Learned estimates of DFT results for known or invented materials (not first-principles results).

Q: What does ML-HSE06 give for Ga24.6Sr19.3O56.1 glass (remark: a learned potential made the glass)?
A: The predicted gap with tail states is 4.3 eV.

Task: estimate the ML-r2SCAN+rVV10 result for Pd(001) on MoSi-ended Mo3Si(001) (A15 structure) (remark: this method failed a lab check).
Answer: work of separation 4.6 J/m²

Q: What does ML-r2SCAN+rVV10 give for monolayer ZrS3 on Mg(0001)?
A: The unrelaxed work of separation is 2.6 J/m².

Q: What does ML-r2SCAN+rVV10 give for single-layer bismuth selenide in contact with rhodium(111)?
A: The unrelaxed work of separation is 1.7 J/m².

Q: What does ML-r2SCAN with hybrid band edges give for amorphous Ga0.7Mg0.3O0.82N0.35 on GaN (remark: a learned potential made the glass; this method failed a lab check)?
A: The electron barrier is 0.2 eV.

Task: estimate the ML-HSE06 result for NiCoTaTe2 (space group Pnma, No. 62).
Answer: predicted band gap 0.0 eV

Task: estimate the ML-r²SCAN result for the (0001) surface of Ba2MnMoO6 (space group R-3m).
Answer: surface energy 0.8 J/m²

Task: estimate the ML-r²SCAN result for amorphous Ni82La12Hf6 (remark: a learned potential made the glass).
Answer: formation energy -0.1 eV/atom

Q: What does ML-r2SCAN with HSE06's shift give for GeSbS glass (atomic ratio Ge:Sb:S = 55:4:41) (remark: a learned potential made the glass; this method failed a lab check)?
A: The predicted Tauc gap is 0.6 eV.

Task: estimate the ML-r²SCAN result for the Ag3Sr/a-SiO2 interface (remark: a learned potential made the glass).
Answer: unrelaxed work of separation 1.6 J/m²

Q: What does an ML model of a dielectric-dependent hybrid + spin-orbit coupling give for the junction between β-Al0.25In0.25Ga1.5O3 and β-AlGaO3, coherently strained to (−201)-oriented β-Al0.5Ga1.5O3 (remark: this method failed a lab check)?
A: The electron barrier from the first layer into the second is 0.8 eV.

Q: What does ML-r2SCAN+rVV10 give for Na3Sn4Cl12 (space group Im-3m)?
A: The predicted band gap is 0.0 eV.

Task: estimate the ML-r2SCAN+rVV10 result for palladium(001) on nickel monosilicide (111) (MnP structure) (remark: this method failed a lab check).
Answer: work of separation 4.2 J/m²

Task: estimate the ML-r2SCAN+rVV10 result for CrAsS4 (space group P-1, No. 2) (300 K).
Answer: isotopically pure lattice thermal conductivity 4 W/(m K)

Q: What does ML-r²SCAN give for Zn on amorphous HfO2 (remark: a learned potential made the glass; this method failed a lab check)?
A: The effective work function is 3.9 eV.

Task: estimate the ML-r2SCAN+rVV10 with HSE06 band edges result for Ag(001) on CaMoO4(001) (scheelite structure).
Answer: electron barrier 0.5 eV